Approximate values from a learned model for possibly hypothetical materials.

At the ML-r²SCAN level, Fe3Mn(0001) (space group P63/mmc, hexagonal) shows a vacuum work function of 4.70 eV.
According to ML-r²SCAN, IrCoZr2As2(010) (space group Pm, monoclinic) has an ionisation energy of 3.90 eV.